All values below are estimates from a machine-learned model of what the named method would give, not calculations or measurements. Some random noise has been added.

Entry for Hf_i–Sc_i in magnesium monoxide: surrogate HSE association energy (energy cost of separating the pair) for neutral defects = about 3.49 eV.
For the vacancy–molybdenum complex (V_{O}–Mo_{i}) in α-quartz GeO2 (P3121), the surrogate HSE binding energy (neutral defects, > 0 is attractive) is 1.8 eV.
Estimated binding energy of the complex for neutral pair from neutral constituents (positive if bound) for the Ru-Na pair (Ru$_\text{Si}$–Na$_\text{i}$) in hafnon (HfSiO$_{4}$) (surrogate HSE): 5.37 eV.
The entry for the 1NN complex of the Br_Se substitutional defect with Ti on the Mo sublattice in single-layer molybdenum diselenide (remark: all defects neutral) records the surrogate HSE pair binding energy as 1.8 eV.
If you need the pair binding energy for neutral pair from neutral constituents (isolated defects minus complex) for Sc on Al's site next to interstitial Cr in theta-Al2O3 (C2/m), surrogate HSE gives about 0.6 eV.
We consider Hf on Ga's site next to interstitial Mn in zinc-blende GaP (F-43m), for which the surrogate HSE association energy for neutral pair from neutral constituents (positive = bound) is 1.23 eV.
The surrogate HSE value of the complex binding energy (energy cost of separating the pair) for neutral defects for a Te$_\text{N}$-Sb$_\text{N}$ pair in beta-Si$_3$N$_4$ is 0.3 eV.
Within the surrogate HSE approximation, the association energy (neutral pair from neutral constituents, > 0 is attractive) for the bismuth–zirconium complex (Bi_{As}–Zr_{In}) in CuAu-I ordered InGaAs2 (No. 115, ordered alloy structure) takes the value 0.5 eV.
In surrogate HSE, the pair binding energy (neutral pair from neutral constituents, > 0 is attractive) associated with a defect pair of O-site Si and interstitial Sc in cubic yttrium(III) oxide (Ia-3, cubic) is 3.3 eV.
Surrogate HSE predicts the defect binding energy (pair and separate parts all uncharged, positive means bound) for a single Ti adatom and Cl occupying one S site in adjacent positions in the single-layer tungsten disulfide lattice to be 2.96 eV.
